Compound & Space group & Case & Theory & Remark & Result \\
\hline
NiAl(110) (Pm-3m) on top of RbF(100) (Fm-3m) & - & - & ML-r²SCAN+rVV10 with HSE06 band edges & this method failed a lab check & φ$_{Bn}$ 2.40 eV \\
Ti2Rh3Ga & P63/mmc & - & ML-r2SCAN meta-GGA & - & estimated bandgap energy 0.00 eV \\
tantalum aluminum carbide (Ta$_4$Al$_2$C) & Pbam & (111) facet & ML-r2SCAN meta-GGA & - & surface formation energy 2.63 J m⁻² \\
BaW4N5 & P4/mmm & - & ML-r²SCAN, quasi-harmonic to first order & - & α$_V$/3 at 300 K (r2SCAN) 5.8 10⁻⁶/K \\